Calculated results with some random noise added

zinc-blende ZnSe (space group F-43m), N on Se's site next to N on Se's site; approximate HSE06; binding energy of the complex for neutral pair from neutral constituents (positive means attraction): 0.35 eV
zinc-blende InP (space group F-43m), Mg on In's site next to Zn on In's site; approximate HSE06; binding energy of the complex for neutral pair from neutral constituents (positive means attraction): -0.44 eV
zinc-blende SiGe (space group F-43m), P on Si's site next to interstitial H, an ordered alloy; approximate HSE06 (remark: P_Si(+1) can rearrange into a lower defect); binding energy of the complex for EF at midgap (positive means attraction): 0.34 eV
polar orthorhombic HfO2 (space group Pca21), complex of Hf-site Sc and Hf-site Sc (ScHf–ScHf); approximate HSE06; binding energy of the complex for EF at midgap (positive means attraction): -0.28 eV
diamond (C), complex of interstitial H and Sn on a lattice site (H_i–Sn_C); approximate HSE06; binding energy of the complex for Sn_C⁰ + H_i⁻¹ → (Sn_C-H_i)⁻¹ (positive means attraction): 0.26 eV
InGaZnO4 (space group P2/m), complex of an In-site vacancy and Ga-site Al (VIn–AlGa), an ordered alloy; approximate HSE06 (remark: Al_Ga–v_In can rearrange into a lower defect); binding energy of the complex for Al_Ga⁰ + V_In⁻³ → (Al_Ga-V_In)⁻³ (positive means attraction): 0.11 eV
zircon-type HfSiO4, complex of an O-site vacancy and Si-site B (VO–BSi); approximate HSE06; binding energy of the complex for neutral pair from neutral constituents (positive means attraction): 3.61 eV
bixbyite In2O3, complex of In-site Mo and In-site Hf (MoIn–HfIn); approximate HSE06 (remark: Hf_In–Mo_In(+4) may not be converged); binding energy of the complex for EF at midgap (positive means attraction): -1.03 eV